Estimated by a model fitted to DFT

| formula | method | remark | work of separation [J/m²] |
|---|---|---|---|
| cubic Cs₂PbCl₆(100) on a rhombohedral BaSnF₆(101̄0) substrate | ML-r2SCAN+rVV10 | - | 0.35 |
| bcc Nb(100) on a cubic BP(100) substrate | ML-r2SCAN+rVV10 | this method failed a lab check: work of separation | 5.28 |
| C15 YRh₂(100) on a hexagonal V₂AlC(0001) substrate | ML-r2SCAN+rVV10 | - | 4.13 |
| tetragonal TiAl(101) on a fcc Al(100) substrate | ML-r2SCAN+rVV10 | - | 3.04 |
| cubic CsF(100) on an orthorhombic SiSe₂(010) substrate | ML-r2SCAN+rVV10 | - | 0.17 |
| rock-salt ThP(100) on a cubic AlP(100) substrate | ML-r2SCAN+rVV10 | this method failed a lab check: work of separation | 1.36 |
| fcc Al(100) on an orthorhombic SrH₂(011) substrate | ML-r2SCAN+rVV10 | this method failed a lab check: work of separation | 0.85 |
| cubic CsPbF₃(100) on a cubic Ca₃SnO(100) substrate | ML-r2SCAN+rVV10 | - | 0.76 |
| Fm-3m NdSb(100) on Fm-3m Al(110) | ML-r2SCAN+rVV10 | - | 1.09 |
| Ag(111) on TiSi(001) (FeB structure) | ML-r2SCAN+rVV10 | this method has passed no lab check, and failed one on pairs that react | 2.16 |
| Cmcm YSi(111) on P-3m1 HfTe2(0001) | ML-r2SCAN+rVV10 | - | 0.76 |
| Cmcm HfSi2(010) on R-3c Cr2O3(01-12) | ML-r2SCAN+rVV10 | this method failed a lab check: work of separation | 2.96 |
| bcc Nb(110) on a cubic Rb₃AuO(110) substrate | ML-r2SCAN+rVV10 | this method failed a lab check: work of separation | 0.32 |
| P63/mmc Os(10-10) on Pm-3m TiRe(110) | ML-r2SCAN+rVV10 | - | 6.28 |
| α-BiTaO₄(010) on a rhombohedral RbNdS₂(101̄4) substrate | ML-r2SCAN+rVV10 | - | 0.5 |
| tetragonal Sn(101) on a tetragonal MgF₂(100) substrate | ML-r2SCAN+rVV10 | this method failed a lab check: work of separation | 0.26 |